Properties predicted by machine learning for real and hypothetical materials.

Calculations on tetragonal Co4 Fe9 Ge16 Mn6 Yb3 [P4mm] with ML-r²SCAN yield a spin polarisation of current of 37 %.

Calculations on tetragonal As1 Hf4 Ir1 [P4/mcc] with ML-r²SCAN yield a spin polarisation of current of 4 %.

With ML-r²SCAN, we obtain for Mn5In4 [I4/m] a spin polarisation of current of 30 %.

Calculations on orthorhombic Ir6 Pd5 Sc1 [Immm] with ML-r²SCAN yield a spin polarisation of current of 3 %.

Calculations on tetragonal In4 Ir1 S4 Te12 Zr3 [P4mm] with ML-r²SCAN yield a spin polarisation of current of -14 %.

With ML-r²SCAN, we obtain for rhombohedral Nb1 Ru2 Y1 [R-3m] a spin polarisation of current of -2 %.

Calculations on rhombohedral Ag2 Cu14 Er2 Rh3 Sr3 [R-3m] with ML-r²SCAN (remark: 4f moments left out) yield a spin polarisation of current of 7 %.

Calculations on tetragonal Si2 Ti2 V1 [P4/mbm] with ML-r²SCAN yield a spin polarisation of current of 0 %.

With ML-r²SCAN, we obtain for hexagonal Al3 Ni2 Pd1 Zr3 [P-62m] a spin polarisation of current of 11 %.

Calculations on tetragonal Ba1 Mn1 Ru1 Se2 [I-4m2] with ML-r²SCAN yield a spin polarisation of current of -10 %.

With ML-r²SCAN, we obtain for La3NiCa [C2/m] a spin polarisation of current of 1 %.

With ML-r²SCAN, we obtain for Ni6Ag6PdPt3 [Pmmm] a spin polarisation of current of 49 %.